formula  functional  ΦBn [eV]
W(110) on BAs(110) (zinc blende structure)  ML-r²SCAN+rVV10 with HSE06 band edges  1.38
Ni(001) on a MgGa₂O₄(001) substrate  ML-r²SCAN+rVV10 with HSE06 band edges  1.57
Cu₃Au(111) on an α-cristobalite-structured SiO₂(111) substrate  ML-r²SCAN+rVV10 with HSE06 band edges  4.91
Ni(001) on a PbWO₄(001) substrate  ML-r²SCAN+rVV10 with HSE06 band edges  1.57
Ir(111) on a GaN(112̄0) substrate  ML-r²SCAN+rVV10 with HSE06 band edges  1.53
Be(0001) on a MgCO₃(101̄4) substrate  ML-r²SCAN+rVV10 with HSE06 band edges  3.20
Hf(0001) on Zr-ended CaZrO3(010) (orthorhombic perovskite structure)  ML-r²SCAN+rVV10 with HSE06 band edges  1.33
Pd(001) on a ZnWO₄(010) substrate  ML-r²SCAN+rVV10 with HSE06 band edges  1.04
Al3Sc(111) on ZnO(10−10) (wurtzite structure)  ML-r²SCAN+rVV10 with HSE06 band edges  -0.32
Cr(110) on a KCl(001) substrate  ML-r²SCAN+rVV10 with HSE06 band edges  1.82
Pt(111) on a LaInO₃(010) substrate  ML-r²SCAN+rVV10 with HSE06 band edges  2.47
TiN(001) on a BeAl₂O₄(101) substrate  ML-r²SCAN+rVV10 with HSE06 band edges  3.65